At the ML-r2SCAN level, an orthorhombic LaBO₄(1 0 1) slab in Amm2, #38 shows a surface energy of 0.64 J m⁻².

According to ML-r2SCAN, an amorphous SiO₂/HfO₂ gate stack with 75% Ho–25% Dy oxide dipole layer (remark: a learned potential made the glass; this method failed a lab check; the HfO2 is largely crystalline) has a Vt shift of -0.352 V.

According to ML-r2SCAN, rhombohedral BAs₆S₆ in R3̄, #148 has an E_form of -0.13 eV/atom.

At the ML-r²SCAN+rVV10 with HSE06 band edges level, the 1T-TaSe₂/α-In₂Se₃ monolayer (octahedral In down) contact (remark: this method failed a lab check) shows a Schottky barrier Φn of -0.13 eV.